Machine-learning estimates for possibly hypothetical materials

amorphous silicon-nitrogen (54 at.% Si and 46 at.% N, density 2.591 g/cm³) was studied in ML-r2SCAN+rVV10 (remark: a learned potential made the glass), where its formation energy equals -0.74 eV/atom.
Within ML-r2SCAN+rVV10, a-Sn–As–Te (13 at.% Sn, 23 at.% As and 64 at.% Te) (remark: a learned potential made the glass) is found to have a formation energy of 0.05 eV/atom.
a-SiCNH (atomic ratio Si:C:N:H = 12:23:49:16, density 2.307 g/cm³) was studied in ML-r2SCAN+rVV10 (remark: a learned potential made the glass), where its formation energy equals -0.54 eV/atom.
Within ML-r2SCAN+rVV10, amorphous Pb66Si21Y13 oxide (remark: a learned potential made the glass) is found to have a formation energy of -2.10 eV/atom.
Within ML-r2SCAN meta-GGA, copper-zirconium metallic glass (60 at.% Cu and 40 at.% Zr) (remark: a learned potential made the glass) is found to have a formation energy of -0.06 eV/atom.
a-Si-Zr-O-N (cation ratio Si:Zr = 72:28, N/(N+O) = 0.39) was studied in ML-r2SCAN+rVV10 (remark: a learned potential made the glass), where its formation energy equals -2.32 eV/atom.
a-Ta-Ba-La-O-N (cation ratio Ta:Ba:La = 62:26:12, N/(N+O) = 0.16) was studied in ML-r2SCAN+rVV10 (remark: a learned potential made the glass), where its formation energy equals -2.96 eV/atom.
amorphous Ge30Sb12Se58 was studied in ML-r2SCAN+rVV10 (remark: a learned potential made the glass), where its formation energy equals -0.17 eV/atom.
a-Hf-Al-Sr-O-N (cation ratio Hf:Al:Sr = 67:17:16, N/(N+O) = 0.37) was studied in ML-r2SCAN+rVV10 (remark: a learned potential made the glass), where its formation energy equals -2.81 eV/atom.
Within ML-r2SCAN+rVV10, a-ZrAlO$_{x}$ (Zr:Al = 91:9) (remark: a learned potential made the glass) is found to have a formation energy of -3.63 eV/atom.
a-Si-Zr-Mg-O-N (cation ratio Si:Zr:Mg = 72:15:13, N/(N+O) = 0.35) was studied in ML-r2SCAN+rVV10 (remark: a learned potential made the glass), where its formation energy equals -2.34 eV/atom.
Within ML-r2SCAN+rVV10, amorphous Nb85Ti15 oxide (remark: a learned potential made the glass) is found to have a formation energy of -2.90 eV/atom.